Recall: the ML-estimated high-frequency permittivity of Nd2Br5 is 5.0.